Rough figures, taken from calculations and perturbed at random.

The predicted upper-bound migration barrier for 3D percolation for Mg migration by the interstitial mechanism in SiO2 (P3221, α-quartz, charge +2), using approximate r²SCAN, is 1.6 eV.
The approximate r²SCAN ΔE_seg (deepest site) for Cu solute in W at 450 K is -1.68 eV.
For an yttrium substitutional on titanium next to an yttrium substitutional on titanium in anatase titania (I4₁/amd), the approximate HSE complex binding energy (neutral defects, positive if bound) is 0.25 eV.
What does approximate HSE give for the complex binding energy (C_{Si}⁰ + C_{Si}⁰ → (C_{Si}-C_{Si})⁰, positive if bound) of a carbon substitutional on silicon next to a carbon substitutional on silicon in zinc-blende SiGe (F-43m, long-range-ordered alloy) (remark: C_Si–C_Si can rearrange into a lower defect; C_Si(0) can rearrange into a lower defect)? about -0.06 eV.
Note that the approximate r²SCAN per-defect segregation energy for a Σ5(310) copper grain boundary with co-segregated interstitial sulfur (site 1) and interstitial oxygen (site 2) is -1.06 eV.
Evaluating the metastable (+3/+2) CTL below the CBM for a hafnium substitutional on zirconium next to a chlorine substitutional on oxygen in monoclinic zirconium oxide (P2₁/c) (remark: Cl_O–Hf_Zr(+3) has rearranged away from the named sites; the host may rearrange around Cl_O–Hf_Zr(+3)) with approximate HSE gives about 5.00 eV.
